Estimates for ideal, clean interfaces

At the surrogate r2SCAN+rVV10 level, a film of Pd(111) [Fm3̄m] on BaAgSb(101̄0) [P6₃/mmc] (remark: this method failed a lab check: work of separation) shows a work of separation (WoS) of 1.9 J/m2.
According to surrogate r2SCAN+rVV10, Fddd RuGa2(001) on Fd-3m Co3O4(100) has a work of separation (WoS) of 2.77 J/m2.
At the surrogate r2SCAN+rVV10 level, Pm-3m Pd3Sn(100) on P4/mmm CuAu(110) shows a work of separation (WoS) of 3.17 J/m2.
At the surrogate r2SCAN+rVV10 level, a film of Au(100) [Fm3̄m] on PdTe₂(0001) [P3̄m1] shows a work of separation (WoS) of 1.45 J/m2.
According to surrogate r2SCAN+rVV10, a film of V₂AlC(0001) [P6₃/mmc] on YCu₅(101̄0) [P6/mmm] has a work of separation (WoS) of 3.58 J/m2.
According to surrogate r2SCAN+rVV10, a film of Os(101̄0) [P6₃/mmc] on LiI(111) [Fm3̄m] (remark: this method failed a lab check: work of separation) has a work of separation (WoS) of 0.83 J/m2.
At the surrogate r2SCAN+rVV10 level, a film of MoC(101̄0) [P6̄m2] on MoS₂(0001) [P6₃/mmc] (remark: this method failed a lab check: work of separation) shows a work of separation (WoS) of 0.65 J/m2.
At the surrogate r2SCAN+rVV10 level, the matlockite-type LaOCl(001)–Fe(110) interface (remark: this method failed a lab check: a work of adhesion's change between two substrates) shows an interfacial cleavage energy of 0.69 J/m2.
At the surrogate r2SCAN+rVV10 level, Ima2 Ba2In2O5(100) on R-3m NaRhO2(10-14) shows a work of separation (WoS) of 1.66 J/m2.
At the surrogate r2SCAN+rVV10 level, a film of MgGeP₂(110) [I4̄2d] on GaSe(0001) [P6̄m2] shows a work of separation (WoS) of 0.21 J/m2.
At the surrogate r2SCAN+rVV10 level, a film of Nb₅N₆(0001) [P6₃/mcm] on Ta₅N₆(0001) [P6₃/mcm] shows a work of separation (WoS) of 5.54 J/m2.
At the surrogate r2SCAN+rVV10 level, a film of ZnSe(110) [F4̄3m] on AlInP₂(112) [P4̄m2] [zincblende (110)] shows a work of separation (WoS) of 1.54 J/m2.
According to surrogate r2SCAN+rVV10, Pm-3m Ca3SnO(110) on Fm-3m BaSe(100) has a work of separation (WoS) of 0.59 J/m2.
At the surrogate r2SCAN+rVV10 level, a film of ThO₂(110) [Fm3̄m] on Ba₃As₂O₈(011̄2) [R3̄m] shows a work of separation (WoS) of 1.3 J/m2.
According to surrogate r2SCAN+rVV10, La(001) on ZrO2(110) (polar orthorhombic hafnia structure) (remark: this method failed a lab check: a work of adhesion's change between two substrates) has an interfacial cleavage energy of 1.79 J/m2.
At the surrogate r2SCAN+rVV10 level, Pnma SrRuO3(010) on Pca21 CoAsS(010) (remark: this method failed a lab check: work of separation) shows a work of separation (WoS) of 1.76 J/m2.
According to surrogate r2SCAN+rVV10, Cmcm NaAlF4(010) on Pnna BiNbO4(010) has a work of separation (WoS) of 0.41 J/m2.
According to surrogate r2SCAN+rVV10, a film of NbSb₂(201̄) [C2/m] on W(100) [Im3̄m] has a work of separation (WoS) of 3.2 J/m2.
At the surrogate r2SCAN+rVV10 level, the HfO₂(1̄11) (baddeleyite type)–Ce(001) interface (remark: this method failed a lab check: a work of adhesion's change between two substrates) shows an interfacial cleavage energy of 1.83 J/m2.
According to surrogate r2SCAN+rVV10, a film of LiTl(110) [Pm3̄m] on Pd₂B(010) [Pnnm] has a work of separation (WoS) of 2.03 J/m2.
According to surrogate r2SCAN+rVV10, a film of YPt₃(110) [Pm3̄m] on CsPbBr₃(010) [Pnma] (remark: this method failed a lab check: work of separation) has a work of separation (WoS) of 1.45 J/m2.
According to surrogate r2SCAN+rVV10, the MnP-type PtSi(011)–Re(0001) interface (remark: this method has passed no lab check, and failed one on pairs that react) has an interfacial cleavage energy of 3.4 J/m2.
According to surrogate r2SCAN+rVV10, a film of HoS(100) [Fm3̄m] on AgAlS₂(110) [I4̄2d] (remark: this method failed a lab check: work of separation) has a work of separation (WoS) of 1.09 J/m2.
According to surrogate r2SCAN+rVV10, a film of NiSi(001) [Pnma] on LaAlO₃(101̄4) [R3̄c] (remark: this method failed a lab check: work of separation) has a work of separation (WoS) of 1.58 J/m2.